Values estimated by a neural network for known or invented materials (not simulated directly):

IrRu4Sc5 (space group P4/mmm) by ML-r2SCAN meta-GGA -> visible light transmittance of a 10 nm film 37.2 %